Estimates, from a fitted model

# ML-estimated enthalpy of formation [eV/atom]; ML-estimated Debye temperature [K]
Fe2S2.85Se0.15O19.75H15.5 (P2_1/c): -1.25, 399
Cu0.92Co2.07S3.6Te0.4: -0.48, 348
cadmium selenate (CdSeO4): -1.09, 308
TbGaO3: -3.12, 511
CsBrO2F2: -1.19, 155
Na7Cr2HF14: -2.92, 395
CdAlSiO4F (C2/c): -2.92, 542
Cd0.89Al0.11O: -1.56, 325
TlPd1.2Ru1.8: 0.09, 231
EuZn4: -0.30, 243
In0.22Ga0.78N: -0.56, 552
BaAs3O5: -1.86, 268
Ca2TbReO6: -2.94, 454
Co2PI7: -0.25, 113
Pb(IO3)2: -0.62, 199
Co3Si2: -0.44, 538